the (20-5) monoclinic lithium manganese cobalt oxide Li3Mn4CoO8 surface [No. 12] was studied in ML-r²SCAN, where its adsorption energy of OOH by r2SCAN equals 3.34 eV.
Within ML-r²SCAN, triclinic Pr2B4O9 [No. 2] is found to have an electronic permittivity of 3.42.
orthorhombic La12In17Si3C [No. 25] was studied in ML-r²SCAN, where its bulk modulus equals 56 GPa.
Within an ML model of a dielectric-dependent hybrid + SOC, PbHf0.75Sn0.25O3/PbSnO3, pseudomorphic on Sr0.5Ca0.5HfO3(001) (remark: this method failed a lab check) is found to have an electron barrier from the first layer into the second of -0.40 eV.
trigonal cesium bismuth telluride CsBi3Te2 [No. 164] was studied in ML-r2SCAN+rVV10, where its predicted band gap equals 0.19 eV.
BaSrPbSi3O9 [P-1] was studied in ML-HSE06, where its electronic permittivity equals 2.95.
Within ML-HSE06, a (010)-oriented surface of monoclinic Mn(SeO3)2 (manganese(IV) selenite) [No. 14] (from the bulk band edges) is found to have an ionization energy of 10.13 eV.
Within ML-HSE06 + SOC, AlSb/In0.25Ga0.75Sb on InAs0.8125Sb0.1875(001) (remark: this method failed a lab check) is found to have an electron barrier from the first layer into the second of -0.64 eV.
monoclinic titanium copper nitride Ti4Cu3N [No. 12] was studied in ML-r²SCAN, where its shear modulus equals 67 GPa.
non-crystalline HfAlON (21.9 at.% Hf, 15.2 at.% Al, 55.3 at.% O and 7.5 at.% N) was studied in ML-r2SCAN with HSE06's shift (remark: a learned potential made the glass; this method failed a lab check), where its predicted Tauc gap equals 4.53 eV.
Within an ML model of a learned potential, amorphous As21Sb8Ge6Te58Se7 is found to have a density of 5.43 g/cm³.
Within ML-r2SCAN+rVV10, BiOCl [R-3m] is found to have a bulk modulus of 39.8 GPa.
non-crystalline NbZrWON (14.8 at.% Nb, 10.1 at.% Zr, 6.6 at.% W, 51.4 at.% O and 17.1 at.% N) was studied in ML-r2SCAN+rVV10 (remark: a learned potential made the glass), where its density equals 5.67 g/cm³.
Within ML-HSE06 + SOC, GaAsP (P content 25%)/In0.1875Al0.5Ga0.3125As0.4375P0.5625, pseudomorphic on GaAs(110) (remark: this method failed a lab check) is found to have a hole barrier from the first layer into the second of 0.43 eV.
Migration of the N vacancy in trigonal Mg8Sn8CN7 [No. 164] (path: the easiest) was studied in ML-r2SCAN on a learned potential's paths, where its migration barrier equals 1.92 eV.
Within ML-r2SCAN+rVV10 with HSE06 band edges, the TaS2/1L α-In2Se3 (tetrahedral In down) junction (remark: this method failed a lab check) is found to have an electron barrier of 1.38 eV.
Within ML-r2SCAN+U and HSE06, CoSnNbO6 [Amm2] is found to have an electronic permittivity of 5.33.
Within ML-r2SCAN+rVV10, a neutral Te vacancy in triclinic NaMnCd2SbTe5 [No. 2] (tellurium-rich environment) is found to have a formation energy of 1.94 eV.
Within ML-r²SCAN, ScMgTaIr [F-43m] is found to have a plasma frequency of 2.69 eV.
Ca3TeO6 [Fmm2] was studied in ML-r²SCAN, where its electron effective mass equals 0.58 electron masses.
Within ML-r²SCAN, amorphous As74Sc26 oxynitride with 33% N (remark: a learned potential made the glass) is found to have a formation energy of -1.74 eV/atom.
SrCdO2 [R32] was studied in ML-HSE06, where its predicted band gap equals 2.67 eV.
Within ML-r²SCAN, La3Al2Ga3Hg5Au2 [Pm] is found to have a plasma frequency of 3.49 eV.
A Sn-on-O antisite defect in cubic calcium tin oxide Ca3SnO [No. 221] (growth conditions most conducive to defect formation) was studied in ML-r2SCAN+rVV10 with HSE06 band edges (remark: further charges may be stable), where its formation energy with Fermi level in mid gap equals 4.79 eV.